Values estimated by a neural network for possibly hypothetical materials (not simulated directly):

| crystal | symmetry | theory | remark | predicted band gap [eV] |
|---|---|---|---|---|
| Hf$_{2}$ScTiGa$_{2}$FeO$_{12}$ | R3 | ML-r²SCAN | - | 2.1 |
| Tb3Os2Hg2 | I4/mmm | ML-r²SCAN | 4f levels left out | 0.0 |
| RbNaZrS$_{3}$ | C2/c | ML-r2SCAN+rVV10 | - | 2.3 |
| Ba$_{2}$Ir$_{2}$Zn$_{3}$Ga | P4$_{1}$22 | ML-r²SCAN | - | 0.0 |
| Ca$_{2}$Cr$_{2}$Ga$_{2}$AsO$_{10}$ | P2$_{1}$/m | ML-r²SCAN | - | 1.1 |
| CuNb$_{2}$O$_{2}$S$_{2}$ | F-43m | ML-r²SCAN | - | 0.0 |
| NbPd$_{9}$Ga$_{2}$ | P4/mmm | ML-r²SCAN | - | 0.0 |
| LaZnSn$_{2}$ | P4/nmm | ML-r²SCAN | - | 0.0 |
| Fe$_{2}$Bi$_{3}$P$_{4}$ | P3m1 | ML-r²SCAN | - | 0.0 |
| Ti$_{6}$Nb$_{4}$V$_{3}$In$_{5}$Ir$_{18}$ | C2/m | ML-r²SCAN | - | 0.0 |
| Ag$_{6}$S$_{2}$F$_{3}$ | P-1 | ML-r²SCAN | - | 0.0 |
| SrY12Lu10HfO36 | P1 | ML-r2SCANh | - | 5.5 |